Estimated by a model fitted to DFT

* monoclinic HfO2, Sn at a site normally held by Hf next to one C atom in place of a host Hf atom: estimated HSE06 neutral binding energy 0.41 eV
* 4H-SiC, nearest-neighbor pair of a H atom at an interstitial site and Au on the Si site: estimated HSE06 binding energy evaluated at the valence band's top 0.9 eV